Output of a DFT surrogate.

B in Ta at 700 K; ML-r2SCAN meta-GGA; Gibbs free energy of grain boundary segregation: -2.59 eV
MoNb on amorphous SiO2; ML-r2SCAN meta-GGA (remark: a learned potential made the glass; this method failed a lab check); effective work function: 3.93 eV
amorphous SiO2/HfO2 gate stack with 50% Al–50% V oxide dipole layer; ML-r2SCAN meta-GGA (remark: a learned potential made the glass; this method failed a lab check; the HfO2 is largely crystalline); ΔV_T: 0.029 V
InAs0.1875P0.8125/InAs0.125P0.875 on In0.875Ga0.125As(001); ML-HSE06+SOC (remark: this method failed a lab check); conduction band offset of the second layer with respect to the first layer: 0.03 eV